Estimates, from a fitted model

# ML-estimated elastic constant C11 [gigapascals]; ML-estimated melting temperature [kelvin]; ML-estimated atomic volume [Å^3]
Ge3Ru, 230, 1300, 16.47
Fe4Ga2O9, 290, 1700, 10.47
Hg3PIO4, 80, 860, 18.50
Co2O, 220, 1500, 10.38
CsNaBr2, 33, 850, 35.4
Fe0.9Mg0.1AsO4, 140, 1200, 12.67
PtRb2Br6, 20, 800, 31.6
Hf0.6Y0.4O1.909, 320, 2700, 12.57
SrCr1.99Rh0.01O4, 240, 2300, 12.34
SiSe, 80, 1100, 24.2
NbAg, 220, 1600, 17.35
Sr3Zr2B2O10, 270, 2300, 12.86
B0.01C0.99, 1000, 2300, 5.84
RbPF6, 25, 460, 15.03
LuP4Sb, 120, 1300, 21.2
Cr0.11Pt0.89Te2, 140, 1300, 24.6
Tb2Zr2Se7, 110, 1700, 24.2
Rb6CeK3Cl12, 31, 870, 34.6
AlCoGd, 130, 1400, 18.48
Ni8CuPrGe4, 230, 1400, 13.30
PdMgTm4, 90, 1200, 26.0
Ga3Ce, 140, 1500, 20.9
Zr2Dy2O7, 310, 2500, 13.15
NiLi6F8, 110, 1100, 9.14
Ta0.82W0.18, 300, 3000, 17.64
Rh4CeP12, 280, 1600, 15.67
MoCoFe, 310, 1600, 12.53
Re0.99Cl0.01, 608, 3400, 14.69
CsMgTlF4, 68, 870, 18.26
IrFe2Cr, 290, 1800, 12.50
Mo3Sb5.1Te1.9, 180, 1500, 22.5
Na0.5Li0.5Cl, 49, 870, 19.92